Machine-learning estimates, not calculations

Task: estimate the ML-predicted r²SCAN+rVV10 result for Pnma TiSi(110) on Pbca HfO2(010) (remark: this method failed a lab check: work of separation).
Answer: work of separation W_sep 2 J/m2

Q: What does ML-predicted r²SCAN+rVV10 give for Pmmn Cu3Al(001) on I4mm BaSrTi2O6(110) [perovskite (100)] (remark: this method failed a lab check: work of separation)?
A: The work of separation W_sep is 1.3 J/m2.

Q: What does ML-predicted r²SCAN+rVV10 give for a film of cubic HfC(100) on rhombohedral RbTbSe2(10-11) (remark: this method failed a lab check: work of separation)?
A: The work of separation W_sep is 0.4 J/m2.

Q: What does ML-predicted r²SCAN+rVV10 give for Pbam Bi2Al4O9(100) on P42/mnm CoF2(100)?
A: The work of separation W_sep is 0.4 J/m2.

Q: What does ML-predicted r²SCAN+rVV10 give for a film of hexagonal ZnO(0001)A on cubic Ar(111)?
A: The work of separation W_sep is 0.1 J/m2.

Task: estimate the ML-predicted r²SCAN+rVV10 result for a film of hexagonal La(0001) on antiperovskite K3OI(100) (remark: this method failed a lab check: work of separation).
Answer: work of separation W_sep 1.3 J/m2

Q: What does ML-predicted r²SCAN+rVV10 give for a film of TiSi2(111) (Fddd) on rhombohedral TlBiTe2(0001) (remark: this method failed a lab check: work of separation)?
A: The work of separation W_sep is 0.5 J/m2.

Task: estimate the ML-predicted r²SCAN+rVV10 result for a film of cubic PtSn2(111) on hexagonal CuS(0001).
Answer: work of separation W_sep 1.1 J/m2